The following values are all machine-learning estimates of the named functional's results, rather than calculations or measurements. Some random noise has been added.

If you need the binding energy for neutral pair from neutral constituents (positive if bound) for the chromium–nitrogen complex (Cr<sub>Ge</sub>–N<sub>Ge</sub>) in Ge (germanium), ML-predicted DFT-HSE06 gives about 2.00 eV.
[ML-predicted DFT-HSE06] The binding energy (positive if they attract) (between neutral defects) for the (Zrᵢ + Taᵢ) complex in Ge (germanium) is 1.70 eV.
The ML-predicted DFT-r2SCAN prediction for the relaxed adhesion energy (work per area to split the interface, minimized over which surface keeps the impurity) of a film of W(110) on B-terminated HfB2(0001) (aluminium diboride type) with F at 0.42 monolayer coverage at the interface (remark: not checked against measurements) is about 1.07 J/m^2.
Property: work of separation; system: Tl(0001) on TaSi2(10-11) (C40 type) with Cl at a coverage of 0.86 ML trapped beneath the film (remark: not checked against measurements); ML-predicted DFT-r2SCAN value: 0.4 J/m^2.
Result for a substitutional C impurity complexed with interstitial Hf (C_Si–Hf_i) in diamond cubic Si, ML-predicted DFT-HSE06 level, binding energy (positive if they attract) (between neutral defects): 0.99 eV.
Here the relaxed work of separation for Ag(111) in contact with B-terminated W2B(001) (CuAl2 type) across an interface containing S at a dose of 1.2e15 cm^-2 (remark: this method has passed no lab check, and failed one on pairs that react) is given by ML-predicted r2SCAN+rVV10 as 1.0 J/m^2.
For a defect pair of a C interstitial defect and substitutional Mo in Si-I, ML-predicted DFT-HSE06 gives the binding energy E_b for neutral defects (energy cost of separating the pair) as 2.56 eV.
Note that the ML-predicted DFT-HSE06 total association energy (energy released when the vacancy and all dopants come together, all species neutral) for a single TeAlV defect in silicon (Si) is 4.8 eV.
The value we adopt for the ML-predicted DFT-r2SCAN interface segregation energy of Bi on the Ge sublattice at the interface between Yb3Si5 and Ge(001) (remark: an idealized interface) is -1.2 eV.
With ML-predicted r2SCAN+rVV10, the separation energy per unit area (after relaxation, impurity kept on the side that minimizes the energy) for Ta(110) on HfO2(001) (baddeleyite structure) with F impurities at 1.1e15 cm⁻² trapped beneath the film (remark: this method failed a lab check: a work of adhesion's change between two substrates) is 1.4 J/m^2.
If you need the relaxed work of separation for NbC(110) (rock salt type) covered first with 4.0 atoms/nm² of N and then with Au(111) (remark: this method has passed no lab check, and failed one on pairs that react), ML-predicted r2SCAN+rVV10 gives 1.4 J/m^2.
Q: What is the ML-predicted DFT-HSE06 binding energy (positive if they attract) (between neutral defects) for the B–Sc complex (Bᵢ–Sc_{Ge}) in zinc-blende Si₀.₅Ge₀.₅ (No. 216, alloy in an ordered configuration)? A: 4.4 eV.
The value we adopt for the ML-predicted DFT-HSE06 trap binding energy (last interstitial only, all species neutral, positive if trapped) of the complex formed when a single Mo interstitial joins a vacancy whose nearest neighbours include three S in diamond cubic elemental silicon is 1.3 eV.
